formula & symmetry & method & reflectivity (633 nm) [%] \\
\hline
WCoRhZn & #216 & ML-DFT-r2SCAN & 56.8 \\
La2AlP & #63 & ML-r2SCAN+rVV10 & 39.6 \\
Mg7Zn3 & C2/m & ML-DFT-r2SCAN & 86.5 \\
Ca2TaNbN4 & #10 & ML-DFT-r2SCAN & 19.3 \\
Ca3Rh4Sn4 & #217 & ML-DFT-r2SCAN & 46.5 \\
ScNi4Pt12Rh10 & #123 & ML-DFT-r2SCAN & 74.2 \\
Sr3ScIn12Ru8 & P6/mmm & ML-DFT-r2SCAN & 50.3 \\
CaScCo2P2 & #227 & ML-DFT-r2SCAN & 47.2 \\
Ta3Mg4W & #123 & ML-DFT-r2SCAN & 59.6 \\
InSnSb & #62 & ML-r2SCAN+rVV10 & 77.4 \\
Ba4AuHf2 & R-3m & ML-r2SCAN+rVV10 & 50.8 \\
Ba2Sr2Sn & #15 & ML-DFT-r2SCAN & 45.2 \\
Ba6CuNi2Sb6 & #51 & ML-r2SCAN+rVV10 & 35.4 \\
LaPd2SnSb & P4/nmm & ML-DFT-r2SCAN & 47.8 \\
Sr3TbRh & #20 & ML-r2SCAN+rVV10 & 55.6 \\
Sr3CaNi & #46 & ML-DFT-r2SCAN & 63.7 \\
VGa6Cu16Mo3 & #83 & ML-DFT-r2SCAN & 58.7 \\
LaYIn4 & #51 & ML-DFT-r2SCAN & 62.7 \\
Sc3RhHf2AlGe2 & Amm2 & ML-DFT-r2SCAN & 49.3 \\
Mg3Pd2Zn2 & #12 & ML-DFT-r2SCAN & 73.0 \\
Zn2GaAu & #123 & ML-DFT-r2SCAN & 82.2 \\
Pt8Ag & #139 & ML-DFT-r2SCAN & 76.3 \\
CaYPd6B & F-43m & ML-DFT-r2SCAN & 56.6 \\
HfCrRu & #74 & ML-DFT-r2SCAN & 61.4 \\
Pt6IrGa8 & #146 & ML-DFT-r2SCAN & 48.4 \\
GaAu2 & #166 & ML-DFT-r2SCAN & 75.8 \\
YPd4Au2 & #139 & ML-DFT-r2SCAN & 56.4 \\
Sr2CuAs2 & #12 & ML-r2SCAN+rVV10 & 39.8 \\
YRh4B & #191 & ML-DFT-r2SCAN & 64.8 \\
ThZrSb & #139 & ML-r2SCAN+rVV10 & 51.3 \\
Pd14CuSb & #38 & ML-DFT-r2SCAN & 68.1 \\
ScRuRhIn & #216 & ML-DFT-r2SCAN & 50.0 \\